Values estimated by a neural network for materials that may not exist (not calculations)

## AlIr4Ca2Ge3 (P-4m2, No. 115)
ML-r²SCAN results
Debye temperature (ΘD): 278 K

## Nb2NP (P63/mmc, No. 194)
ML-r²SCAN results
Debye temperature (ΘD): 603 K

## Ca2ScIn (P4/mmm, No. 123)
ML-r²SCAN results
Debye temperature (ΘD): 290 K

## Pt4Ge3Te (I4/mmm, No. 139)
ML-r²SCAN+rVV10 results
Debye temperature (ΘD): 231 K

## IRhAlGa (R3m, No. 160)
ML-r²SCAN results
Debye temperature (ΘD): 191 K

## BaGa4SiNi15P3 (Cmc21, No. 36)
ML-r²SCAN results
Debye temperature (ΘD): 417 K

## Mg3Gd4O9 (R32)
ML-r²SCAN results
Debye temperature (ΘD): 402 K

## CoLa2Ge2 (C2/m, No. 12)
ML-r²SCAN results
Debye temperature (ΘD): 272 K

## Ti3Sc9N2 (P-31m, No. 162)
ML-r²SCAN results
Debye temperature (ΘD): 445 K

## Zn4Ru5V (Cmm2, No. 35)
ML-r²SCAN results
Debye temperature (ΘD): 412 K

## Cu3Ni2Ca (P6/mmm, No. 191)
ML-r²SCAN results
Debye temperature (ΘD): 395 K

## AuPd7Al6Y4La2 (P21/c, No. 14)
ML-r²SCAN results
Debye temperature (ΘD): 264 K

## Ba6Sr7As3Ir (C2/m, No. 12)
ML-r²SCAN results
Debye temperature (ΘD): 137 K

## Ir2NiP (Amm2)
ML-r²SCAN results
Debye temperature (ΘD): 341 K

## Ga3Yb2Si2 (C2/m, No. 12)
ML-r²SCAN results
Debye temperature (ΘD): 312 K

## In3Pd2RhY3 (P-62m, No. 189)
ML-r²SCAN results
Debye temperature (ΘD): 221 K

## GaIrYLa (R3m, No. 160)
ML-r²SCAN results
Debye temperature (ΘD): 168 K

## V5Mg11O16 (Pm, No. 6)
ML-r²SCAN+U results
Debye temperature (ΘD): 832 K

## SnCuZr6 (I4/mmm, No. 139)
ML-r²SCAN results
Debye temperature (ΘD): 278 K

## NaZn2Sb2Pd12Au (Immm, No. 71)
ML-r²SCAN results
Debye temperature (ΘD): 261 K

## Gd2SiO5 (Pnma, No. 62)
ML-r²SCAN results
Debye temperature (ΘD): 462 K

## YRh2Ge2 (I4/mmm)
ML-r²SCAN results
Debye temperature (ΘD): 374 K

## Ni3Cu2MgO4F4 (P3m1, No. 156)
ML-r²SCAN results
Debye temperature (ΘD): 479 K

## Au9Rh3Ca10Ba6 (P312, No. 149)
ML-r²SCAN results
Debye temperature (ΘD): 155 K